Estimated by a model fitted to DFT

## ZrIr3(100)/TiO(20-1) interface
surrogate r²SCAN+rVV10 results
work of separation: 4.26 J m⁻²

## Ru7B3(10-10)/MgTe(10-10) interface
surrogate r²SCAN+rVV10 results
remark: this method failed a lab check: work of separation
work of separation: 2.05 J m⁻²